Properties predicted by machine learning for real and hypothetical materials

- Ru4Rh4Pt [Fm-3]: ML-DFT-r2SCAN estimated VBM–CBM gap 0.00 eV
- non-crystalline In0.77Ga0.15W0.08O1.62: ML-DFT-r2SCAN (remark: a learned potential made the glass) ε(0) 16.4
- Cs2MoO2Se2 [C2/m]: ML-DFT-HSE06 estimated VBM–CBM gap 2.86 eV
- EuPdTeS6 [P3m1]: ML-DFT-r2SCAN estimated VBM–CBM gap 0.00 eV
- silver(111)/1L-Sb2Te3 junction: ML-r2SCAN+rVV10 with HSE06 band edges (remark: this method failed a lab check) electron barrier height -0.32 eV
- ScIr deposited on AlGaSb2(001): ML-DFT-r2SCAN interface energy E_int 0.53 J/m2
- non-crystalline Si0.08As0.39Te0.23Se0.3: ML-r2SCAN+D3 (remark: a learned potential made the glass) ΔE_f -0.01 eV/atom
- Mg3In2S6 [R3], Cl substitutional on S (ClS): ML-DFT-HSE06 (remark: further charges may be stable) (0/1+) charge transition level above the VBM 2.58 eV
- BAlN2 [P3m1], N antisite on the B site (NB), under the most favorable growth conditions for the defect: ML-r2SCAN with HSE06 band edges (remark: further charges may be stable) midgap formation energy 7.23 eV
- AgInBr4 [P-42c]: ML-r2SCAN and r2SCAN+rVV10 ε_inf 3.57
- P21/m HfTe3(10-1) on P-43m Cu3VSe4(100): ML-r2SCAN+rVV10 (remark: this method failed a lab check) ideal work of separation 0.54 J/m2
- Ca3Cu8Hg [R3m], (0001) surface: ML-r2SCAN+rVV10 surface energy γ 1.17 J/m2
- Y3RhPd2PGe2 [Amm2]: ML-DFT-r2SCAN plasma energy ħω_p 3.17 eV
- AlSb2O6 [P-31m]: ML-r2SCAN+rVV10 G 104 GPa
- Na4Pu16Cu3Ag [R3m]: ML-DFT-r2SCAN G 19.1 GPa
- Ta3NbFe4O16 [R32]: ML-DFT-r2SCAN estimated VBM–CBM gap 1.71 eV
- rhombohedral Ba3W2O9(01-12) on top of tetragonal barium peroxide (110), coincidence cell 2: ML-r2SCAN+rVV10 with HSE06 band edges ΔE_v (film relative to the substrate) -1.77 eV
- KNiSiO3(OH) [P2_12_12_1]: ML-DFT-r2SCAN m_h* 10.3 m0
- Eu4GaO (111) [P2_1/m]: ML-DFT-r2SCAN WF 2.65 eV
- InGa35N36 [P3m1]: ML-DFT-HSE06 ε_inf 5.25
- Li3FeVReO9 [P-3m1]: ML-DFT-r2SCAN estimated VBM–CBM gap 1.35 eV
- Y3ScAl4O12 [Pm]: ML-DFT-r2SCAN (remark: without LO-TO splitting) top zone-centre optical mode 737 1/cm
- AlInH4C2N10 [P4_1]: ML-r2SCAN+rVV10 bulk elastic modulus 36.9 GPa
- BaHo2O4 [P6322], Ba migration by the interstitial mechanism, charge: 2, path: the easiest: ML-HSE06 on a learned potential's paths diffusion energy barrier 0.68 eV
- Ti2Nb5In2C4 (20-1) [C2/m]: ML-DFT-r2SCAN WF 4.13 eV
- indium arsenide/InxAl1−xAs (x = 0.0625), coherently strained to (001)-oriented GaSb: ML-HSE06 + SOC (remark: this method failed a lab check) ΔE_c (second layer relative to the first layer) 0.86 eV
- amorphous Te21S79: ML-r2SCAN+D3 (remark: a learned potential made the glass) ΔE_f 0.08 eV/atom
- Ag2BiAsO4 [P1], Bi antisite on the Ag site (BiAg), under the most favorable growth conditions for the defect: ML-r2SCAN with HSE06 band edges (remark: further charges may be stable) midgap formation energy 1.74 eV
- non-crystalline SiScOxNy (Si:Sc = 92:8, O:N = 71:29): ML-DFT-HSE06 (remark: a learned potential made the glass) estimated E_g including tail states 4.41 eV
- Zn0.25Cd0.5Mg0.25S/ZnS1−xSex (x = 0.625), coherently strained to (110)-oriented Al0.5Ga0.5P: ML-HSE06 + SOC (remark: this method failed a lab check) ΔE_v (first layer relative to the second layer) -0.59 eV
- cubic germanium(100)/tetragonal mercuric iodide (001) interface: ML-r2SCAN+rVV10 (remark: this method failed a lab check) ideal work of separation 0.51 J/m2
- CaNb7S14Cl2F14 (101) [P2]: ML-r2SCAN+rVV10 surface energy γ 0.26 J/m2